crystal  space group  case  functional  remark  result
SrC6ON8  Imm2  -  ML-r2SCAN meta-GGA  -  electronic permittivity by r2SCAN 2.8
YBO3  P6_3cm, no. 185  temperature: 300  ML-r2SCAN meta-GGA  -  mean lattice thermal conductivity with one isotope of each element at 300 K by the Boltzmann equation in r2SCAN 8 W/(m K)
amorphous Zr0.7Sm0.3O1.13N0.48 on monolayer MoS2  -  -  ML-r2SCAN with hybrid band edges  a learned potential made the glass; this method failed a lab check; 4f levels left out  electron barrier 2.2 eV
Sc5Zr2Ta3Os10  I4/mmm, no. 139  -  ML-r2SCAN meta-GGA  -  plasma frequency 4.3 eV
Zr10Ti2Rh2C3S5  C2/c  -  ML-r2SCAN+rVV10  -  mean linear thermal expansion at 300 K 8 ppm/K
amorphous Zn43Si38N19 oxide  -  -  ML-r2SCAN with HSE06's shift  a learned potential made the glass; this method failed a lab check  estimated Tauc gap 4.4 eV
Ba2NiTeO6  Fm-3m  (111) surface, from the bulk band edges  ML-HSE06 hybrid DFT  -  ionization potential 5.6 eV
RaO  Fm-3m, no. 225  interstitial radium diffusion, ion charge: 2, path: the easiest  ML-HSE06 on a learned potential's paths  -  migration barrier 0.2 eV
TaGeSi  Cmcm, no. 63  (130) facet  ML-r2SCAN meta-GGA  -  work function 4.4 eV
C10H14N8NiO2  C2/m, no. 12  -  ML-r2SCAN+rVV10  -  mean electron effective mass 8 electron masses
CsCl·2H2O  Pmc2_1, no. 26  -  ML-r2SCAN+rVV10  -  mean electron effective mass 0.4 electron masses
amorphous Sb0.42Se0.33Si0.16Al0.09  -  -  ML-r2SCAN+rVV10  a learned potential made the glass  density 4.7 g/cm³
Cu3NiS4  I-42m  (105) surface  ML-r2SCAN meta-GGA  -  work function 5.8 eV
BaSiP2  C2/m, no. 12  -  ML-r2SCAN, quasi-harmonic to first order  -  mean linear thermal expansion at 300 K by r2SCAN 14 10⁻⁶/K
Zn4TiO5  Cmc2_1, no. 36  neutral vacancy on the oxygen sublattice, oxygen chemical potential at its upper limit  ML-r2SCAN meta-GGA  -  formation energy 4.5 eV
Sr4Sn3As4Pd  Pmm2, no. 25  -  ML-r2SCAN+rVV10  -  bulk modulus 48 GPa
Cr3Al2B4  Immm, no. 71  (110) facet  ML-r2SCAN meta-GGA  -  work function 4.7 eV
rhombohedral Sr3P2O8(01-12)/chalcopyrite CuAlTe2(110) interface  -  -  ML-r2SCAN+rVV10 with HSE06 band edges  -  valence offset (film less substrate) -3.7 eV
Mn(OH)Cl  Pnma, no. 62  -  ML-r2SCAN+U  -  estimated band gap 3.8 eV
VO2Br  Cc, no. 9  -  ML-r2SCAN meta-GGA  -  electronic permittivity by r2SCAN 6.4
Ca5Cu4  Cmce, no. 64  -  ML-r2SCAN meta-GGA  -  formation energy 0.0 eV per atom
beta-In2S3  -  cobalt on the indium site, under the most favorable growth conditions for the defect  ML-r2SCAN with HSE06 band edges  further charges may be stable  formation energy with Fermi level in mid gap 0.9 eV
Ho2Co(SO4)2(SeO3)2  P-1  at 300 K  ML-r2SCAN+U  -  isotopically pure lattice thermal conductivity 1.5 W/(m K)
Mg3InN3  R-3m, no. 166  300 K  ML-r2SCAN meta-GGA  -  isotopically pure lattice thermal conductivity 8 W/(m K)
ordered Hg0.5Zn0.5Se  Pna2_1, no. 33  lithium on the mercury site  ML-HSE06 hybrid DFT  further charges may be stable  transition level above valence band (0/-1) 0.0 eV
YCoAl5  P4/mmm, no. 123  -  ML-r2SCAN meta-GGA  -  plasma frequency 4.6 eV
Zr3TeS8  R-3m, no. 166  -  ML-r2SCAN+rVV10  -  hole mass 0.8 m_e
Y2CuSb  Amm2, no. 38  (001) facet  ML-r2SCAN meta-GGA  -  work function 2.8 eV
Y3TlBi6C3N  Cm, no. 8  -  ML-r2SCAN, quasi-harmonic to first order  -  mean linear thermal expansion at 300 K by r2SCAN 15 10⁻⁶/K
ZrNbN2  P6_3/mmc, no. 194  -  ML-r2SCAN meta-GGA  -  bulk modulus 286 GPa
monoclinic SrBi2O4(100)/tetragonal ZrO2(100) interface  -  -  ML-r2SCAN+rVV10 with HSE06 band edges  -  valence offset (film less substrate) 0.5 eV
Gd2NCl2  P-3m1, no. 164  (0001) facet  ML-r2SCAN+rVV10  -  surface energy 0.1 J/m²